Note: every value here is a machine-learned estimate of the named method's result; none was calculated or measured. Some random noise has been added.

The table lists the ML-estimated HSE06 pair binding strength (energy by which the neutral pair lies below its separate neutral constituents) for the Fe interstitial directly beside the Pd_i defect in 4H-SiC as 2.6 eV.
Q: What is the ML-estimated HSE06 neutral binding energy (referenced to the two isolated neutral defects, positive if pairing is favoured) for the 1NN complex of a single O vacancy with the Al-on-In substitution in InGaZnO4 (P2/m)? A: -0.3 eV.
The value we adopt for the ML-estimated HSE06 neutral-state binding energy of MoS2 (P63/mmc) with an empty Mo lattice site sitting right next to Al substituting for Mo is about 0.09 eV.
The entry for the 1NN complex of a single F interstitial with the Mn-on-Ti substitution in rutile TiO2 records the ML-estimated HSE06 pair binding strength (energy by which the neutral pair lies below its separate neutral constituents) as 1.6 eV.
Result for bulk hexagonal BN with one Sb atom in place of a host N atom sitting right next to a single Br atom replacing N (remark: all defects neutral), ML-estimated HSE06 level, defect-defect binding energy: 0.8 eV.
Checked the ML-estimated HSE06 pairing energy (isolated neutral defects minus neutral pair, positive if bound) for Ti occupying one In site and the Cu_i defect side by side in In0.5Ga0.5As, with In and Ga in alternate (001) planes (the real alloy is mostly random) and got about 0.5 eV.
Here the neutral binding energy (referenced to the two isolated neutral defects, positive if pairing is favoured) for the B interstitial and a single Au interstitial on neighbouring sites in ZnO (P63mc) is given by ML-estimated HSE06 as 1.6 eV.
Note on the nearest-neighbour pair of substitutional Cd on the Al site and Sr on the Al sublattice in θ-Al2O3: binding energy (separated minus paired, all defects neutral) with ML-estimated HSE06 is 0.4 eV.
Turning to a vacant Hf site in the first coordination shell of a single Be atom replacing Zr in Hf0.5Zr0.5O2 in hafnia's polar orthorhombic form, with Hf and Zr in alternate (001) planes (remark: all defects neutral), the ML-estimated HSE06 pair binding energy amounts to 0.3 eV.
With the ML-estimated HSE06 functional, the defect-pair binding energy (all species neutral, positive for attraction) for the nearest-neighbour pair of the Te_O substitutional defect and substitutional Sr on the Be site in wurtzite BeO works out to -0.74 eV.
For SrTiO3 with a single As atom replacing O sitting right next to one N atom in place of a host O atom (remark: all defects neutral), the pairwise binding energy expected from ML-estimated HSE06 is 1.1 eV.
Within ML-estimated HSE06, the binding energy for a complex of a single Mo interstitial and Zn at an interstitial site at nearest-neighbour separation in zinc-blende InP (remark: all defects neutral) comes to about 0.8 eV.
For the neutral-pair binding energy for the B_Te substitutional defect in the first coordination shell of an empty Mo lattice site in monolayer MoTe2, the ML-estimated HSE06 value is 0.9 eV.
